Estimated by a model fitted to DFT

* Rh2P(110) covered by Au(111): surrogate r2SCAN+rVV10 work of separation 2.4 J/m²
* SbI3(01-12) covered by MnPt(110): surrogate r2SCAN+rVV10 (remark: this method failed a lab check: work of separation) work of separation 1.25 J/m²
* Pna21 BiInO3(100) on F-43m AlAs(110): surrogate r2SCAN+rVV10 work of separation 1.85 J/m²
* C2/m Pt3Si(110) on I41/amd YSi2(001): surrogate r2SCAN+rVV10 work of separation 3.66 J/m²
* Mg2NF(001) covered by BeO(10-10): surrogate r2SCAN+rVV10 work of separation 1.25 J/m²
* LaMg2(111) covered by Mo3Ge(111): surrogate r2SCAN+rVV10 work of separation 2.98 J/m²
* PdCoO2(01-12) covered by BaAg2(112): surrogate r2SCAN+rVV10 work of separation 1.88 J/m²
* PbTe(100) covered by Na3OCl(110): surrogate r2SCAN+rVV10 work of separation 0.46 J/m²
* hexagonal BN(0001) covered by TaN(10-11) (P-6m2): surrogate r2SCAN+rVV10 (remark: this method failed a lab check: work of separation) work of separation 0.97 J/m²
* Sr2In2O5(100) covered by TiAlN2(110) [rock salt (100)]: surrogate r2SCAN+rVV10 (remark: this method failed a lab check: work of separation) work of separation 2.2 J/m²
* Ag2ZnSiO4(010) covered by Hf2Ge(101): surrogate r2SCAN+rVV10 (remark: this method failed a lab check: work of separation) work of separation 2.62 J/m²
* HoTl(110) covered by Tl(10-10): surrogate r2SCAN+rVV10 work of separation 1.27 J/m²
* CsAgO(110) covered by WSi2(110): surrogate r2SCAN+rVV10 (remark: this method failed a lab check: work of separation) work of separation 0.91 J/m²
* Sr2NBr(10-14) covered by Ga(001): surrogate r2SCAN+rVV10 (remark: this method failed a lab check: work of separation) work of separation 1.12 J/m²
* WB(112)/Ta(110) interface: surrogate r2SCAN+rVV10 (remark: this method has passed no lab check, and failed one on pairs that react) work of separation 5.23 J/m²
* Tm(10-11) covered by Ti2GaC(0001): surrogate r2SCAN+rVV10 work of separation 3.36 J/m²
* P4/mmm FePt(101) on Fm-3m LiCl(100): surrogate r2SCAN+rVV10 (remark: this method failed a lab check: work of separation) work of separation 0.4 J/m²
* Fd-3m C(111) on P-3m1 SrMg2Bi2(0001): surrogate r2SCAN+rVV10 work of separation 0.41 J/m²
* SrN2O6(100) covered by Pb(100): surrogate r2SCAN+rVV10 (remark: this method failed a lab check: work of separation) work of separation 0.3 J/m²
* Mg3NF3(100) covered by ZrCoBi(110): surrogate r2SCAN+rVV10 work of separation 0.95 J/m²
* IrGe(011) covered by Pd4Se(110): surrogate r2SCAN+rVV10 work of separation 3.22 J/m²
* R-3m Sb2Te3(0001) on P4/nmm SrTiN2(001): surrogate r2SCAN+rVV10 work of separation 0.6 J/m²
* BiOI(001) covered by Al(110): surrogate r2SCAN+rVV10 (remark: this method failed a lab check: work of separation) work of separation 0.34 J/m²
* ScPt3(111) covered by VTc(111): surrogate r2SCAN+rVV10 work of separation 4.16 J/m²